ML estimates for known or invented materials:

We ran ML-DFT (r2SCAN) on a largely disordered AlPt gate on a-SiO₂ (remark: a learned potential made the glass; this method failed a lab check) and found that its Φm,eff is 4.13 eV.
We ran ML-DFT (r2SCAN) on a largely disordered MoMg gate on a-HfO₂, with 7 interfacial O atoms per nm² (remark: a learned potential made the glass; this method failed a lab check) and found that its Φm,eff is 3.51 eV.
When a largely disordered BePt gate on a-HfO₂ is calculated with ML-DFT (r2SCAN) (remark: a learned potential made the glass; this method failed a lab check), the Φm,eff is 4.25 eV.
When an Au₃W gate on a-Al₂O₃ is calculated with ML-DFT (r2SCAN) (remark: a learned potential made the glass; this method failed a lab check), the Φm,eff is 4.72 eV.
When a crystalline Nb₃V gate on a-HfO₂ is calculated with ML-DFT (r2SCAN) (remark: a learned potential made the glass; this method failed a lab check), the Φm,eff is 3.78 eV.
We ran ML-DFT (r2SCAN) on a MoW gate on a-Al₂O₃ (remark: a learned potential made the glass; this method failed a lab check) and found that its Φm,eff is 4.00 eV.
We ran ML-DFT (r2SCAN) on a crystalline Ti₃ScN₄ gate on a-Al₂O₃, with 7 interfacial O atoms per nm² (remark: a learned potential made the glass; this method failed a lab check) and found that its Φm,eff is 5.46 eV.
We ran ML-DFT (r2SCAN) on Mg3Al on amorphous Al2O3 (remark: a learned potential made the glass; this method failed a lab check) and found that its Φm,eff is 3.39 eV.